ML estimates for real and hypothetical materials.

formula	functional	remark	result
β-AlGaO3/β-Al0.5In0.25Ga1.25O3 interface, pseudomorphic on β-Al0.5In0.5GaO3(010)	an ML model of a dielectric-dependent hybrid+SOC	this method failed a lab check	VBO (β-AlGaO3 − β-Al0.5In0.25Ga1.25O3) -0.09 eV
PbZrO3/Ba0.5Ca0.5Zr0.75Ge0.25O3 interface, pseudomorphic on Ba0.5Pb0.5HfO3(001)	an ML model of a dielectric-dependent hybrid+SOC	this method failed a lab check	VBO (PbZrO3 − Ba0.5Ca0.5Zr0.75Ge0.25O3) 1.13 eV
La0.5Bi0.5Sc0.25Lu0.75O3/LaLuO3 on SrZr0.75Sn0.25O3(001)	an ML model of a dielectric-dependent hybrid+SOC	this method failed a lab check	VBO (La0.5Bi0.5Sc0.25Lu0.75O3 − LaLuO3) 0.35 eV
β-Al1.25In0.5Ga0.25O3/β-Al0.75In0.25GaO3 interface, pseudomorphic on β-Al0.25In0.25Ga1.5O3(010)	an ML model of a dielectric-dependent hybrid+SOC	this method failed a lab check	VBO (β-Al1.25In0.5Ga0.25O3 − β-Al0.75In0.25GaO3) -0.18 eV
LaYO3/Sr0.5Pb0.5HfO3 interface, pseudomorphic on BaZrO3(001)	an ML model of a dielectric-dependent hybrid+SOC	this method failed a lab check	VBO (LaYO3 − Sr0.5Pb0.5HfO3) -0.60 eV
Sr0.5Pb0.5HfO3/SrZrO3 on LaLuO3(001)	an ML model of a dielectric-dependent hybrid+SOC	this method failed a lab check	VBO (Sr0.5Pb0.5HfO3 − SrZrO3) 1.09 eV
SrZrO3/LaAl0.25Sc0.75O3 interface, pseudomorphic on LaScO3(001)	an ML model of a dielectric-dependent hybrid+SOC	this method failed a lab check	VBO (SrZrO3 − LaAl0.25Sc0.75O3) -0.57 eV
PbTiO3/NaNbO3 on LaGa0.25In0.75O3(001)	an ML model of a dielectric-dependent hybrid+SOC	this method failed a lab check	VBO (PbTiO3 − NaNbO3) 0.84 eV
β-Al0.75In0.25GaO3/β-Al1.25In0.5Ga0.25O3 interface, pseudomorphic on β-Al0.5Ga1.5O3(001)	an ML model of a dielectric-dependent hybrid+SOC	this method failed a lab check	VBO (β-Al0.75In0.25GaO3 − β-Al1.25In0.5Ga0.25O3) 0.03 eV
YScO3/LaAl0.5Sc0.5O3 on Ca0.5Pb0.5Zr0.5Ge0.5O3(001)	an ML model of a dielectric-dependent hybrid+SOC	this method failed a lab check	VBO (YScO3 − LaAl0.5Sc0.5O3) 0.08 eV
PbSn0.5Ti0.5O3/BaTi0.25Ge0.75O3 interface, pseudomorphic on KTaO3(001)	an ML model of a dielectric-dependent hybrid+SOC	this method failed a lab check	VBO (PbSn0.5Ti0.5O3 − BaTi0.25Ge0.75O3) 0.73 eV
CaHfO3/LaAl0.5Sc0.5O3 on Ba0.5Ca0.5SnO3(001)	an ML model of a dielectric-dependent hybrid+SOC	this method failed a lab check	VBO (CaHfO3 − LaAl0.5Sc0.5O3) -0.46 eV
AgNbO3/PbTiO3 interface, pseudomorphic on NdScO3(001)	an ML model of a dielectric-dependent hybrid+SOC	this method failed a lab check	VBO (AgNbO3 − PbTiO3) -0.27 eV
Ba0.5Sr0.5ZrO3/BaHf0.5Sn0.5O3 on Sr0.5Pb0.5SnO3(001)	an ML model of a dielectric-dependent hybrid+SOC	this method failed a lab check	VBO (Ba0.5Sr0.5ZrO3 − BaHf0.5Sn0.5O3) 0.08 eV
Sr0.5Pb0.5Zr0.75Ti0.25O3/K0.5Ag0.5TaO3 interface, pseudomorphic on KNbO3(001)	an ML model of a dielectric-dependent hybrid+SOC	this method failed a lab check	VBO (Sr0.5Pb0.5Zr0.75Ti0.25O3 − K0.5Ag0.5TaO3) 0.80 eV
SrHfO3/LaAl0.5Sc0.5O3 interface, pseudomorphic on SrTiO3(001)	an ML model of a dielectric-dependent hybrid+SOC	this method failed a lab check	VBO (SrHfO3 − LaAl0.5Sc0.5O3) -0.39 eV
K0.5Na0.5TaO3/K0.5Ag0.5Ta0.75Sb0.25O3 interface, pseudomorphic on NdGaO3(001)	an ML model of a dielectric-dependent hybrid+SOC	this method failed a lab check	VBO (K0.5Na0.5TaO3 − K0.5Ag0.5Ta0.75Sb0.25O3) -0.38 eV
β-Al0.75Ga1.25O3/β-Al1.25Ga0.75O3 interface, pseudomorphic on β-Al1.25In0.25Ga0.5O3(010)	an ML model of a dielectric-dependent hybrid+SOC	this method failed a lab check	VBO (β-Al0.75Ga1.25O3 − β-Al1.25Ga0.75O3) 0.09 eV
NaNbO3/YSc0.5In0.5O3 interface, pseudomorphic on Ba0.5Ca0.5TiO3(001)	an ML model of a dielectric-dependent hybrid+SOC	this method failed a lab check	VBO (NaNbO3 − YSc0.5In0.5O3) 0.05 eV
KNbO3/LaSc0.75In0.25O3 interface, pseudomorphic on PbSnO3(001)	an ML model of a dielectric-dependent hybrid+SOC	this method failed a lab check	VBO (KNbO3 − LaSc0.75In0.25O3) 0.33 eV
Ba0.5Pb0.5Hf0.25Ti0.75O3/KNbO3 on BaZr0.75Ti0.25O3(001)	an ML model of a dielectric-dependent hybrid+SOC	this method failed a lab check	VBO (Ba0.5Pb0.5Hf0.25Ti0.75O3 − KNbO3) 0.23 eV
SrZr0.25Ti0.75O3/Ca0.5Pb0.5Sn0.5Ti0.5O3 interface, pseudomorphic on KTaO3(001)	an ML model of a dielectric-dependent hybrid+SOC	this method failed a lab check	VBO (SrZr0.25Ti0.75O3 − Ca0.5Pb0.5Sn0.5Ti0.5O3) -1.06 eV
β-Al1.5Ga0.5O3/β-Ga2O3 interface, pseudomorphic on β-Ga2O3(001)	an ML model of a dielectric-dependent hybrid+SOC	this method failed a lab check	VBO (β-Al1.5Ga0.5O3 − β-Ga2O3) -0.26 eV
CaHfO3/BiScO3 interface, pseudomorphic on La0.5Y0.5ScO3(001)	an ML model of a dielectric-dependent hybrid+SOC	this method failed a lab check	VBO (CaHfO3 − BiScO3) -1.31 eV